# Surrogate-model predictions

LiMgBeBC2 (Pmma), (001) surface
functional: an ML model of the study of adsorption in HSE06+D4 (starting from r2SCAN's structures)
adsorption energy of hydrogen from HSE06 with the D4 dispersion correction: -0.27 eV

Co1 Nb1 Si1(210) (Pnma, no. 62)
functional: ML-r2SCAN
adsorption energy E_ads of F at the r2SCAN level: -1.51 eV

Fr2 Mg1 N8 Nb1 Zr10(0001) (P-3m1, no. 164)
functional: an ML model of the study of adsorption in HSE06 (starting from r2SCAN's structures)
Ead of C using HSE06: 4.01 eV

Bi4 Pb1 Pt4 Sc1(201) (P2/m, no. 10)
functional: ML-RPBE
H adsorption energy (RPBE): -0.09 eV

indium(II) telluride(11-20) (R3m, no. 160)
functional: ML-r2SCAN
adsorption energy E_ads of H at the r2SCAN level: 0.53 eV

Al1 Si2(001) (I4/mmm, no. 139)
functional: an ML model of the study of adsorption in HSE06 (starting from r2SCAN's structures)
Ead of H using HSE06: -0.29 eV

As3 S1 Tb4(100) (I4/mmm, no. 139)
functional: ML-r2SCAN
adsorption energy E_ads of H at the r2SCAN level: 0.61 eV

As4 Fe1 Mn3(12-1) (Pm, no. 6)
functional: ML-RPBE
ΔE_ads(OOH) at the RPBE level: 3.12 eV